| formula | symmetry | theory | predicted VBM–CBM gap [eV] |
|---|---|---|---|
| PbAl2O4 | Pna2_1 | ML-HSE | 4.9 |
| Sn3SbAs | R3m | ML-HSE | 0.0 |